Values estimated by a neural network for known or invented materials

Calculations on BaRaTe2 (R-3m, rhombohedral) (at a temperature of 300 K) with ML-r2SCAN+rVV10 yield a median phonon lifetime (heat-carrying modes) of 16.3 ps.

Calculations on K6Na2LiAl3As6 (Cmce, orthorhombic) (at a temperature of 300 K) with ML-r2SCAN+rVV10 yield a median phonon lifetime (heat-carrying modes) of 8.3 ps.